Rough figures, taken from calculations and perturbed at random

1. GeO2, Zn(i) with charge +2, rutile: approximate HSE06 migration barrier (along [0 0 1]) 0.06 eV
2. AlN (space group P63mc), interstitial Cl diffusion, wurtzite, charge +1: approximate r2SCAN hopping barrier for long-range diffusion (in all three dimensions) 1.46 eV
3. garnet Y3Al5O12, interstitial Ni atoms, q = 0: approximate HSE06 long-range migration barrier (in all three dimensions) 0.63 eV
4. rock-salt TiC, B interstitial: approximate r2SCAN hopping barrier for long-range diffusion (in all three dimensions) 1.2 eV
5. ZrO2 (space group P21/c), Ar migration by the interstitial mechanism, monoclinic, charge 0: approximate HSE06 migration barrier (within the (1 0 0) plane) 1.71 eV
6. Al2O3 (space group R-3c), 0 state of interstitial Pt, corundum: approximate HSE06 (remark: r2SCAN's barrier changed by +0.32 eV from the smaller supercell to the larger, so it may not be converged in the cell's size) migration barrier (in all three dimensions) 1.6 eV
7. Ga2O3 (space group C2/m), migration of interstitial sulfur, β-phase, charge 0: approximate r2SCAN migration barrier (along [0 1 0]) 0.08 eV
8. Cu2O (space group Pn-3m), Ar interstitial carrying total charge 0, cuprite: approximate HSE06 energy barrier for diffusion (excluding formation) (in all three dimensions) 0.34 eV
9. Cu (space group Fm-3m), indium hopping via vacancies, fcc, on Cu's site, paired with a vacancy of Cu: approximate r2SCAN migration barrier (in all three dimensions) 0.42 eV
10. ZnS (space group F-43m), As migration by the interstitial mechanism, zinc-blende, charge +1: approximate HSE06 energy barrier for diffusion (excluding formation) (in all three dimensions) 0.81 eV
11. CaF2, Au in interstitial configuration in charge state -1, fluorite-type: approximate HSE06 (remark: In r2SCAN a form with the displaced host atom further from the guest, or the host further rearranged, lies up to 0.6 eV below the lowest compact form; The lowest form's or the saddle's largest moves, in the smaller cell and then in HSE06, add up to over 0.8 Å, so HSE06's value is less sure) hopping barrier for long-range diffusion (within the (1 1 1) plane) 0.06 eV
12. MgO, +2 state of interstitial Ti, rock-salt, unpaired electrons: 2: approximate r2SCAN (remark: In r2SCAN a form with the displaced host atom further from the guest, or the host further rearranged, lies up to 0.2 eV below the lowest compact form) diffusion barrier (in all three dimensions) 1.12 eV